Estimates for ideal, clean interfaces

Fm-3m Co2FeAl(100) on I41md NbAs(001) by surrogate r2SCAN+rVV10 → ideal work of separation 4.49 J m⁻²
Ce(001)–MgTiO₃(101̄4) interface by surrogate r2SCAN+rVV10 (remark: this method failed a lab check: a work of adhesion's change between two substrates) → ideal work of separation 1.69 J m⁻²
BaTiF₆(101̄0) (R3̄m) with a ZrSi₂(010) (Cmcm) overlayer by surrogate r2SCAN+rVV10 (remark: this method failed a lab check: work of separation) → ideal work of separation 1.22 J m⁻²
BeO(0001)A (P6₃mc) with a LuRh₂(111) (Fd3̄m) overlayer by surrogate r2SCAN+rVV10 (remark: this method failed a lab check: work of separation) → ideal work of separation 3.19 J m⁻²
YPt₃(100) (Pm3̄m) with a VIr₃(100) (Pm3̄m) overlayer by surrogate r2SCAN+rVV10 → ideal work of separation 5.62 J m⁻²
Au(100) (Fm3̄m) with a TiSi₂(111) (Fddd) overlayer by surrogate r2SCAN+rVV10 → ideal work of separation 2.4 J m⁻²
CaZnF₄(112) (I4₁/a) with a GeSb₂Te₄(0001) (R3̄m) overlayer by surrogate r2SCAN+rVV10 → ideal work of separation 0.27 J m⁻²
Fe₃Al₂Si₄(010) (Cmcm) with a Ni₃Se₂(112̄0) (R32) overlayer by surrogate r2SCAN+rVV10 → ideal work of separation 3.8 J m⁻²